{"compound": "In4Hg4Se7S3", "space_group": "P21", "system": "at 300 K", "method": "ML-r2SCAN+rVV10", "volumetric specific heat at constant volume [MJ/(m³ K)]": 1.42}